Predictions of a model fitted to DFT for real and hypothetical materials.

[ML-r2SCAN] trigonal Ga₂GeV₂ [P3̄m1, no. 164], gallium–germanium anti-site defect pair, charge: 0: formation energy of a pair of neighbouring anti-site defects = 0.2 eV
[ML-r2SCAN+rVV10] amorphous 64.8SiO₂–13.6Nb₂O₅–21.6WO₃ (mol%) (remark: a learned potential made the glass): formation energy relative to the pure elements = -2.7 eV/atom
[ML-r2SCAN+rVV10] monoclinic C₁₄H₁₄CoO₇ [C2/c, no. 15]: E_form = -0.5 eV/atom
[ML-r2SCAN with HSE06 band edges] film of RuAl on SiGe(110) (remark: this method failed a lab check): Schottky barrier to the conduction band = 0.8 eV
[ML-r2SCAN+rVV10] rhombohedral ordered Mg₀.₈Hg₀.₂Se (112̄0) surface [R3m, no. 160]: specific surface energy = 0.5 J/m2
[ML-r2SCAN] monoclinic HfNbNi₆ [Pc, no. 7]: incompressibility = 213 GPa
[ML-r2SCAN] trigonal O₆P₆Pr₈Zn₃ [P3̄, no. 147]: static dielectric constant κ = 22
[ML-r2SCAN+U] Gd4Ni3TiO14 [R-3m]: modulus of elasticity in shear = 107 GPa